Surrogate-model predictions for real and hypothetical materials

ML-HSE gives KLaSe4 (P4/nbm) a predicted band gap of 1.51 eV.
ML-HSE gives Bi₇GaGe₈Se₂₀ (P3m1) a predicted band gap of 0.94 eV.
ML-HSEsol gives Sr₂CaAlTe₄F (P4/mbm) a predicted band gap of 2.22 eV.
ML-HSE predicts that K₃LaU₂Se₆ (C2/m) has a predicted band gap of 0.85 eV.
ML-HSE gives SrLa3Se4 (Cmmm) a predicted band gap of 0.00 eV.
ML-HSE gives Rb2CaUTe4 (P2/m) a predicted band gap of 1.74 eV.
ML-HSE predicts that Ca₂La₃Sc₉Se₁₆ (Cm) has a predicted band gap of 0.00 eV.
ML-HSE predicts that Mg₂Ga₃Mo₃AsO₁₅ (P1) has a predicted band gap of 2.29 eV.
ML-G0W0 with spin-orbit coupling predicts that LiGaS2 (I-42d) has a predicted band gap of 4.84 eV.
ML-G0W0 with spin-orbit coupling gives SrGe₂F₆ (C2/c) a predicted band gap of 7.31 eV.
ML-HSE predicts that SrRa2O3 (P21/m) has a predicted band gap of 3.44 eV.
ML-HSE predicts that CaTi₂Si₂MoO₁₀ (P1̄) has a predicted band gap of 1.55 eV.
ML-HSE predicts that Ge₄H₅VClN₂O₃ (P2₁/c) has a predicted band gap of 2.61 eV.
ML-HSE predicts that C₈H₈Te₂ (P1̄) has a predicted band gap of 2.42 eV.
ML-HSE predicts that BaW₂O₄(PO₄)₂ (P2₁/c) has a predicted band gap of 4.75 eV.
ML-HSE gives K₇Co₅AgMo₃O₂₅ (P1̄) a predicted band gap of 1.82 eV.
ML-HSE gives Na₂₆GaNb₇O₃₂ (P1) a predicted band gap of 4.80 eV.
ML-HSE predicts that NiCdTlH₆ (P312) has a predicted band gap of 0.00 eV.
ML-HSE gives ErRh₂B₂C (I4/mmm) (remark: 4f levels left out) a predicted band gap of 0.00 eV.
an ML model of an optimally tuned hybrid gives BaHf₂Br₂F₈ (I4₁/a) a predicted band gap of 7.71 eV.
ML-HSE gives SbTeI (antimony telluride iodide) (Pnma) a predicted band gap of 1.46 eV.
ML-HSE predicts that TiGa₂AlO₆ (P1̄) has a predicted band gap of 2.61 eV.
ML-G0W0 with spin-orbit coupling gives Ta(TeO₃)I (P2₁/c) a predicted band gap of 2.28 eV.
ML-HSE gives orthorhombic antiperovskite Ba₃SiO a predicted band gap of 0.59 eV.